Q: What does ML-r2SCAN+rVV10 with HSE06 band edges give for Pm-3m CsPbCl3(100) on Cmce Ba2PdF6(100)?
A: The valence band offset ΔE_v (positive if lower in Ba2PdF6) is 2.20 eV.

Task: estimate the ML-r2SCAN+rVV10 with HSE06 band edges result for rhombohedral Ba3Nb2O8 (0001) grown on rhombohedral RbLaSe2 (10-11).
Answer: valence band offset ΔE_v (positive if lower in RbLaSe2) -0.97 eV

Task: estimate the ML-r2SCAN+rVV10 with HSE06 band edges result for tetragonal bismuth oxyselenide (101) grown on orthorhombic Ca3SiO (001).
Answer: valence band offset ΔE_v (positive if lower in Ca3SiO) -2.02 eV

Task: estimate the ML-r2SCAN+rVV10 with HSE06 band edges result for tetragonal scandium phosphate (100) grown on orthorhombic HfGeTe4 (010).
Answer: valence band offset ΔE_v (positive if lower in HfGeTe4) -4.12 eV

Task: estimate the ML-r2SCAN+rVV10 with HSE06 band edges result for orthorhombic osmium diantimonide (010) grown on cubic germanium (110).
Answer: valence band offset ΔE_v (positive if lower in Ge) -0.96 eV

Q: What does ML-r2SCAN+rVV10 with HSE06 band edges give for hexagonal beryllium oxide (10-10) grown on rhombohedral RbTbS2 (10-11) (remark: 4f levels left out)?
A: The valence band offset ΔE_v (positive if lower in RbTbS2) is -2.54 eV.

Task: estimate the ML-r2SCAN+rVV10 with HSE06 band edges result for tetragonal AlGaAs2 (112) [zincblende (110)] grown on cubic magnesium silicide (110).
Answer: valence band offset ΔE_v (positive if lower in Mg2Si) -0.48 eV

Task: estimate the ML-r2SCAN+rVV10 with HSE06 band edges result for orthorhombic strontium hafnate (010) grown on cubic sodium sulfide (110), fit 2.
Answer: valence band offset ΔE_v (positive if lower in Na2S) -1.55 eV

Q: What does ML-r2SCAN+rVV10 with HSE06 band edges give for cubic rubidium fluoride (100) grown on titanium dioxide (110) [P42/mnm], fit 2?
A: The valence band offset ΔE_v (positive if lower in TiO2) is -0.65 eV.

Q: What does ML-r2SCAN+rVV10 with HSE06 band edges give for orthorhombic lead zirconate (001) grown on monoclinic InGa3N4 (010) [wurtzite (11-20)]?
A: The valence band offset ΔE_v (positive if lower in InGa3N4) is -0.91 eV.

Task: estimate the ML-r2SCAN+rVV10 with HSE06 band edges result for cubic MgSe2 (100) grown on triclinic calcium pyrovanadate (101).
Answer: valence band offset ΔE_v (positive if lower in Ca2V2O7) 2.86 eV

Q: What does ML-r2SCAN+rVV10 with HSE06 band edges give for rhombohedral MgAl2Se4 (0001) grown on cubic hafnium oxide (110), fit 3?
A: The valence band offset ΔE_v (positive if lower in HfO2) is 0.94 eV.

Q: What does ML-r2SCAN+rVV10 with HSE06 band edges give for tetragonal zinc aluminum telluride (100) grown on cubic barium zirconate (100)?
A: The valence band offset ΔE_v (positive if lower in BaZrO3) is -0.18 eV.

Task: estimate the ML-r2SCAN+rVV10 with HSE06 band edges result for hexagonal BaTiSi3O9 (0001) grown on orthorhombic lanthanum yttrium oxide (001).
Answer: valence band offset ΔE_v (positive if lower in LaYO3) -0.80 eV

Task: estimate the ML-r2SCAN+rVV10 with HSE06 band edges result for orthorhombic bismuth tantalate (110) grown on hexagonal molybdenum ditelluride (0001), fit 2.
Answer: valence band offset ΔE_v (positive if lower in MoTe2) -2.32 eV

Task: estimate the ML-r2SCAN+rVV10 with HSE06 band edges result for hexagonal molybdenum diselenide (0001) grown on tetragonal copper indium diselenide (110).
Answer: valence band offset ΔE_v (positive if lower in CuInSe2) 0.08 eV

Q: What does ML-r2SCAN+rVV10 with HSE06 band edges give for rhombohedral GST124 (0001) grown on orthorhombic K2PtS2 (001)?
A: The valence band offset ΔE_v (positive if lower in K2PtS2) is 0.08 eV.

Task: estimate the ML-r2SCAN+rVV10 with HSE06 band edges result for Pnma YScO3(001) on C2/c BiVO4(110).
Answer: valence band offset ΔE_v (positive if lower in BiVO4) 0.18 eV

Q: What does ML-r2SCAN+rVV10 with HSE06 band edges give for cubic lutetium oxide (110) grown on cubic barium stannate (110)?
A: The valence band offset ΔE_v (positive if lower in BaSnO3) is 0.64 eV.

Q: What does ML-r2SCAN+rVV10 with HSE06 band edges give for Ima2 Ca2Ga2O5(010) on I-42d AgAlS2(101)?
A: The valence band offset ΔE_v (positive if lower in AgAlS2) is -1.47 eV.

Task: estimate the ML-r2SCAN+rVV10 with HSE06 band edges result for rhombohedral NaInS2 (10-14) grown on orthorhombic germanium monosulfide (100).
Answer: valence band offset ΔE_v (positive if lower in GeS) -1.17 eV

Task: estimate the ML-r2SCAN+rVV10 with HSE06 band edges result for trigonal silica (10-10) grown on rhombohedral yttrium oxyfluoride (01-12).
Answer: valence band offset ΔE_v (positive if lower in YOF) -0.78 eV

Q: What does ML-r2SCAN+rVV10 with HSE06 band edges give for tetragonal hafnium silicate (110) grown on silica (001) [I-42d]?
A: The valence band offset ΔE_v (positive if lower in SiO2) is 0.04 eV.

Task: estimate the ML-r2SCAN+rVV10 with HSE06 band edges result for tetragonal germanium dioxide (100) grown on hexagonal molybdenum disulfide (0001).
Answer: valence band offset ΔE_v (positive if lower in MoS2) -3.54 eV

Q: What does ML-r2SCAN+rVV10 with HSE06 band edges give for tetragonal mercuric iodide (001) grown on cubic cuprous oxide (110)?
A: The valence band offset ΔE_v (positive if lower in Cu2O) is -0.99 eV.

Q: What does ML-r2SCAN+rVV10 with HSE06 band edges give for monoclinic ScAl3N4 (010) [wurtzite (11-20)] grown on orthorhombic Te2SO7 (110)?
A: The valence band offset ΔE_v (positive if lower in Te2SO7) is 0.73 eV.

Q: What does ML-r2SCAN+rVV10 with HSE06 band edges give for cubic ScNiSb (100) grown on orthorhombic calcium zirconate (010)?
A: The valence band offset ΔE_v (positive if lower in CaZrO3) is 4.08 eV.

Task: estimate the ML-r2SCAN+rVV10 with HSE06 band edges result for cubic sodium bromide (100) grown on tetragonal copper zinc germanium selenide (001).
Answer: valence band offset ΔE_v (positive if lower in Cu2ZnGeSe4) -2.45 eV

Task: estimate the ML-r2SCAN+rVV10 with HSE06 band edges result for hexagonal tungsten disulfide (0001) grown on cubic lead telluride (100).
Answer: valence band offset ΔE_v (positive if lower in PbTe) -0.66 eV

Task: estimate the ML-r2SCAN+rVV10 with HSE06 band edges result for rhombohedral Ca2AsI (10-14) grown on tetragonal strontium disulfide (001), fit 2.
Answer: valence band offset ΔE_v (positive if lower in SrS2) 0.63 eV

Q: What does ML-r2SCAN+rVV10 with HSE06 band edges give for tetragonal yttrium phosphate (100) grown on cubic germanium (110), fit 2?
A: The valence band offset ΔE_v (positive if lower in Ge) is -4.55 eV.

Task: estimate the ML-r2SCAN+rVV10 with HSE06 band edges result for tetragonal silver indium selenide (110) grown on Cs2SnH6 (110) [Fm-3m].
Answer: valence band offset ΔE_v (positive if lower in Cs2SnH6) 1.16 eV